Approximate values from a learned model for possibly hypothetical materials (not calculations)

Task: estimate the ML-RPBE result for the (110) surface of KPt3In (space group P4mm).
Answer: DFT-RPBE adsorption energy E_ads of O 0.7 eV